About these data: all values are estimated by a machine-learned model of the named method and are neither calculated nor measured. Some random noise has been added.

Turning to a substitutional arsenic atom at the boundary between Si(100) and a film of Li (bcc) (remark: an idealized interface), the surrogate r²SCAN interface segregation energy (lowest-energy interface site minus semiconductor bulk site) amounts to -1.08 eV.
Checked the surrogate r²SCAN dopant segregation energy for a single bismuth atom replacing Si at the interface of PtGe (MnP type) on Si(100) (remark: an idealized interface) and got -0.81 eV.
The segregation energy (negative when the best interface site is more stable than a site inside the semiconductor) that surrogate r²SCAN assigns to one silver atom in an interstitial position at the Ge(110) face beneath a layer of Ti (hcp) (remark: an idealized interface) is -2.34 eV.
Our surrogate r²SCAN estimate of the segregation energy (energy change on moving the dopant from inside the semiconductor to its most stable interface site) for the N_i defect at an interface site in the WGe2 (MoSi2 type)/Si(100) stack (remark: an idealized interface) is -1.5 eV.
Result for an interface between PdCu3 and Si(111) containing the Se_Si substitutional defect (remark: an idealized interface), surrogate r²SCAN level, segregation energy (minimum dopant energy over interface sites minus its energy within the semiconductor): -1.7 eV.
Here the segregation energy per atom (most stable interface position minus a position inside the semiconductor) for a single iron interstitial at an interface site in the EuSi2/Ge(110) stack (remark: an idealized interface) is given by surrogate r²SCAN as about -4.83 eV.
We report the surrogate r²SCAN interface segregation energy for an extra cobalt atom between lattice sites at the interface between AuCu (relaxed from COD 9004223) and Ge(110) (remark: an idealized interface) as -0.8 eV.
Next is an extra boron atom between lattice sites at the interface of Si(100) with an overlayer of ScNiGa2 (remark: an idealized interface), where surrogate r²SCAN puts the interface segregation energy at -3.6 eV.
In surrogate r²SCAN, the interfacial segregation energy (energy at the preferred interface site, taking the semiconductor interior as zero) associated with the Ru_i defect at the interface of HfTiO4 on Si(100) (remark: an idealized interface; a learned potential made the glass) is -0.22 eV.
Estimated segregation energy (dopant energy at the best interface site minus that inside the semiconductor) for a substitutional boron atom at the interface that Si(110) forms with W (remark: an idealized interface) (surrogate r²SCAN): -1.1 eV.
What does surrogate r²SCAN give for the dopant segregation energy of one sulfur atom in an interstitial position at the interface of SiGe(100) with an overlayer of HfMo2 (remark: an idealized interface)? -3.4 eV.
The segregation energy (final minus initial energy as the dopant leaves the semiconductor interior for the best interface site) that surrogate r²SCAN assigns to a single zirconium interstitial sitting between the W film and the Ge(111) surface (remark: an idealized interface) is -3.0 eV.
We consider boron on the Ge sublattice located at the Ge(110)/NbGe2 boundary (remark: an idealized interface), for which the surrogate r²SCAN segregation energy (energy change on moving the dopant from inside the semiconductor to its most stable interface site) is -0.1 eV.
Using surrogate r²SCAN, we find that the interfacial dopant segregation energy for interstitial nitrogen placed at the HfRh3-on-Si(110) interface (remark: an idealized interface) is -1.77 eV.
The surrogate r²SCAN prediction for the segregation energy (dopant energy at the best interface site minus that inside the semiconductor) of an extra palladium atom between lattice sites at the boundary between Ge(100) and a film of RhSi (remark: an idealized interface) is about -2.0 eV.
